Calculated results with some random noise added

Formula & Symmetry & System & Functional & Remark & Result \\
\hline
HfO2 & Pca21 & complex of a F_O substitution and substitutional Si on the Hf sublattice & approximate HSE06 & some electrons of F_O–Si_Hf(-3) may be the host's own; some electrons of F_O–Si_Hf(-5) may be the host's own; F_O–Si_Hf(-5) may not be converged; the host may rearrange around F_O–Si_Hf(-5) & ε(-3/-5) referenced to the valence band edge 5.69 eV \\
monoclinic Ga2O3 & - & Ge on Ga's site next to N on O's site & approximate HSE06 & Ge_Ga–N_O(+5) is lower with its parts further apart; Ge_Ga–N_O(+5) may not be converged; the host may rearrange around Ge_Ga–N_O(+3) & +5/+3 level relative to the VBM 0.13 eV \\
HfZrO4 & Pc & C on O's site next to Si on Hf's site, an ordered alloy & approximate HSE06 & the host may rearrange around C_O–Si_Hf(+6); C_O–Si_Hf(+6) may not be converged & transition level above valence band (+6/+4) 2.01 eV \\
sapphire (Al2O3) & - & Cl substituting for O adjacent to the Hf_Al substitutional defect & approximate HSE06 & - & +2/+1 charge-state transition energy above the VBM 6.08 eV \\
monoclinic ZrO2 & P21/c & F_i interstitial & approximate HSE06 & the host may rearrange around F_i(0); F_i can rearrange into a lower defect & (0/-1) level measured from the valence band maximum 1.19 eV \\
wurtzite AlN & - & C replacing a N atom next to S on the N site & approximate HSE06 & at or just beyond a band edge in HSE06 & thermodynamic charge transition level (0/-1) from the valence band 5.86 eV \\
wurtzite GaN & - & one P atom in place of a host N atom and an interstitial Ga atom on neighbouring sites & approximate HSE06 & - & E(+3/+1) − E_VBM 2.14 eV \\
h-BN & P63/mmc & Al_B-B_N pair & approximate HSE06 & - & 0/-1 level relative to the VBM 2.59 eV \\
diamond & - & nearest-neighbor pair of substitutional boron on the carbon sublattice and aluminum in place of one carbon atom & approximate HSE06 & - & location of ε(-1/-2) above the valence band edge 3.62 eV \\